Machine-learning estimates, not calculations

According to surrogate HSE06, the Hf_O-Zn_Hf complex in HfZrO4 (Pc) (an ordered alloy) (remark: shallow levels aren't counted) has a transition level above valence band (0/-2) of 4.27 eV.
At the estimated HSE06 level, C on Si's site next to Fe on Si's site in β-Si3N4 (remark: shallow levels aren't counted) shows a (-2/-4) level measured from the valence band maximum of 4.95 eV.
According to surrogate HSE06, interstitial Cl in the first coordination shell of As on the O sublattice in α-Al2O3 has a binding energy for As_O(+1) + Cl_i(+1) → As_O–Cl_i(+2) of 1.24 eV.
According to estimated HSE06, the Ni_Hf-Na_i complex in monoclinic HfO2 (P21/c) (remark: shallow levels aren't counted) has a position of the +2/+1 level above the VBM of 0.27 eV.
At the estimated HSE06 level, one B atom in place of a host Si atom and substitutional In on the Si site side by side in 4H-SiC shows a charge-conserving binding energy for B_Si(-1) + In_Si(-1) → B_Si–In_Si(-2) of -0.32 eV.
At the ML-r2SCAN level, C in interstitial configuration in charge state +2 in GeO2 (P42/mnm) (rutile) shows a migration barrier of 1.69 eV.
At the ML-HSE06 level, an O vacancy next to an extra, interstitial Co atom in bixbyite In2O3 shows a pair binding energy at total charge +4 of -1.25 eV.
At the ML-predicted r2SCAN level, Zr_int, q = +2 in wurtzite ZnO shows a migration barrier of 1.18 eV.
According to surrogate HSE06, the Na_Si-O_Si complex in α-quartz SiO2 has a reaction energy gain for Na_Si(-3) + O_Si(-1) → Na_Si–O_Si(-4) of 0 eV.
At the ML-HSE06 level, S on O's site next to interstitial Cl in beta-Ga2O3 shows a complex binding energy for total charge -1 of 0.23 eV.
At the estimated HSE06 level, chlorine replacing a phosphorus atom beside a carbon atom occupying a phosphorus site in zinc-blende InP shows a binding energy (attraction positive) for C_P(-1) + Cl_P(+2) → C_P–Cl_P(+1) of 0.6 eV.
According to estimated HSE06, the Te_S-Y_Mo complex in bulk 2H-MoS2 (remark: shallow levels aren't counted) has a transition level above valence band (0/-1) of 0.32 eV.